Estimated by a model fitted to DFT

surrogate HSE gives a defect pair of I replacing O and C replacing O in monoclinic HfO2 a binding energy of the complex ((C_{O}–I_{O})^••••••• from C_{O}^•••••• + I_{O}^•, energy released on pairing) of -0.15 eV.